Values estimated by a neural network for real and hypothetical materials (not first-principles results).

crystal & symmetry & system & theory & remark & result \\
\hline
Pm-3m NbIr3(100) on Pnma SrCaSi(100) & - & - & ML-r2SCAN+rVV10 with HSE06 band edges & this method failed a lab check & Schottky barrier Φn 0.11 eV \\
MgPTe3(10-1) slab & #12 & from the bulk band edges & ML-r2SCAN+rVV10 & - & ionization potential 5.49 eV \\